Predictions of a model fitted to DFT for possibly hypothetical materials (not simulated directly)

[ML-r²SCAN+rVV10] monoclinic TlScGeSe₃ (space group P2₁/m, #11), (010) surface plane, from the bulk band edges: ionization potential = 4.47 eV
[ML-DFT (r2SCAN)] Cd3Ti2ZrN6 (space group C2/m), (20-3) surface, from the bulk band edges: ionization potential = 4.36 eV
[ML-hybrid DFT (HSE06)] tetragonal Nb₂Rh₂InSb (space group I4̄2d, #122), (101) surface plane, from the bulk band edges: ionization potential = 4.49 eV
[ML-hybrid DFT (HSE06)] cubic GaTl₃P₄ (space group P4̄3m, #215), (100) surface plane, from the bulk band edges: ionization potential = 4.89 eV